At the ML-DFT (r2SCAN) level, Cs$_3$LaGd$_2$O$_6$ [C2/m] shows a hole mass of 3 m_e.
At the ML-DFT (r2SCAN) level, CaLaNpH$_8$ [Imma] shows a hole mass of 6 m_e.
According to ML-r2SCAN+rVV10, Be4As2S [I-4m2] has a hole mass of 0.4 m_e.
According to ML-r2SCAN+rVV10, Cs$_6$AsPbS$_{11}$ [P2$_1$/c] has a hole mass of 10 m_e.